Estimates, from a fitted model

Columns: ML-estimated coefficient of thermal conductivity [W/(m K)]; ML-estimated volume per atom V₀ [Å³]; ML-estimated Debye temperature [kelvins]; ML-estimated enthalpy of formation [eV/atom]
Ge₂Tb₂Mg₀.₉₅Ca₀.₀₅: 11, 23, 333, -0.84
Mn3Ge2Te6: 1.6, 28, 156, -0.34
Zr2CoSe4: 1.6, 21, 260, -1.27
Cd₀.₇₈Mn₀.₂₂Se: 3.1, 27, 181, -0.74
Ta₆Li₃La₅Se₃O₂₁: 1.7, 14.5, 353, -3.11
Rb2SrO2: 1.6, 22, 242, -1.94
RuLa₂CsO₆: 1.6, 16.1, 284, -2.60
Y2ZnTe4: 1.4, 32, 194, -1.31